{"formula": "Al0.625Ga0.375N/In0.0625Al0.5Ga0.4375N on GaN(0001)", "xc": "ML-HSE06 with spin–orbit coupling", "remark": "this method failed a lab check", "CBM of In0.0625Al0.5Ga0.4375N relative to Al0.625Ga0.375N [eV]": -0.37}
{"formula": "interface of ZnSe with Zn0.25Mg0.75Se, strained to GaAs (001)", "xc": "ML-HSE06 with spin–orbit coupling", "remark": "this method failed a lab check", "CBM of Zn0.25Mg0.75Se relative to ZnSe [eV]": 0.23}
{"formula": "interface of In0.125Al0.8125Ga0.0625N with Mg0.1875Zn0.8125O, strained to GaN (0001)", "xc": "ML-HSE06 with spin–orbit coupling", "remark": "this method failed a lab check", "CBM of Mg0.1875Zn0.8125O relative to In0.125Al0.8125Ga0.0625N [eV]": -0.71}
{"formula": "interface of Ge with Si0.40625Ge0.59375, strained to GaAs (001)", "xc": "ML-HSE06 with spin–orbit coupling", "remark": "this method failed a lab check", "CBM of Si0.40625Ge0.59375 relative to Ge [eV]": -0.18}
{"formula": "In0.9375Ga0.0625As0.9375Sb0.0625/AlAs on InP(110)", "xc": "ML-HSE06 with spin–orbit coupling", "remark": "this method failed a lab check", "CBM of AlAs relative to In0.9375Ga0.0625As0.9375Sb0.0625 [eV]": 0.83}
{"formula": "interface of In0.3125Ga0.6875As0.9375P0.0625 with CdS, strained to GaSb (001)", "xc": "ML-HSE06 with spin–orbit coupling", "remark": "this method failed a lab check", "CBM of CdS relative to In0.3125Ga0.6875As0.9375P0.0625 [eV]": 0.26}
{"formula": "interface of AlP with InAs, strained to GaSb (001)", "xc": "ML-HSE06 with spin–orbit coupling", "remark": "this method failed a lab check", "CBM of InAs relative to AlP [eV]": -0.47}
{"formula": "In0.3125Al0.0625Ga0.625P/GaP on Ge(110)", "xc": "ML-HSE06 with spin–orbit coupling", "remark": "this method failed a lab check", "CBM of GaP relative to In0.3125Al0.0625Ga0.625P [eV]": -0.14}